1L-Bi2Te3 contacted by MoSi2(110) | ML-r²SCAN+rVV10 with HSE06 band edges (remark: this method failed a lab check) | electron barrier: -0.73 eV